Estimates from a network trained on simulations for known or invented materials:

When the potassium silver zirconium telluride K₂Ag₂ZrTe₄ in #21 is calculated with ML-r²SCAN+rVV10, the predicted direct-gap volume deformation potential a_V is 1.84 eV.

When MnIrO4 in I41md is calculated with ML-r²SCANh, the μ_0M_s is 0.328 T.

We ran ML-r2SCAN on Pr₂AgZn₃ intermetallic in #8 and found that its single-crystal elastic constant C12 is 48 GPa.

When ordered Ca₀.₅Sr₀.₅S in #227 is calculated with ML-r²SCAN+rVV10, the mass per unit volume is 3.15 g/cm³.

We ran ML-r2SCAN on Mn3Zn33Rh2Au2 in C2/m and found that its μ_0M_s is 0.027 T.

We ran ML-r2SCAN on glassy Fe₆₂Zr₂₂B₁₆ (at.%) (remark: a learned potential made the glass) and found that its mean coordination number (MCN) is 11.9.

We ran ML-r²SCAN + SOC on Bi₈H₂₀Cl₃NPt in #71 and found that its bandgap (r2SCAN, SOC included) is 1.14 eV.

We ran ML-r2SCAN on Sc₈IrIn₂ intermetallic in #71 and found that its RMS Fermi velocity is 2.36 ×10⁵ m/s.